Estimates, from a fitted model

For each compound: ML-estimated band gap [eV]; ML-estimated static relative permittivity; ML-estimated Debye temperature [K]
Sr5B2.94Fe0.06O9F is 4.57 10 393
Sr3Ag2Ge2Se8 (I-43d) is 1.95 14 209
NaAs15 is 1.10 19 221
NaLi6SO6F is 7.25 7.0 560
RbP3(TeO6)2 is 4.41 13 325
Mo0.06SZn0.94 is 3.17 9 330
Sr3CuTeP2Se8 is 1.71 12 202
SbI (C2/m) is 0.91 23 124
KGe2BiO6 is 3.52 12 320
CsRbNbS3 is 1.84 10 164
KNaZrS3 is 2.60 18 267
GdTa3O9 is 4.22 35 442
Tl9Ce0.94Rb0.06Te6 is 0.48 45 120
La4Mn2O13 is 1.62 19 361
In(SeO4)F is 4.44 7.4 298
Ba8In10B12O41 is 3.67 11 348
Al5Cd4RbSe12 is 2.64 9 203
Tm0.2Ho0.8TbS3 (Pnma) is 2.17 19 282
Sc3GaS6 is 2.21 15 375
TlFeSe3 is 0.83 20 155
RbCd4Ga5Te12 is 1.60 11 162
Sr4LiO5F is 4.96 13 398
Eu0.2Pb0.8Se is 0.56 120 172
AgBr0.75Cl0.25 is 2.61 12 147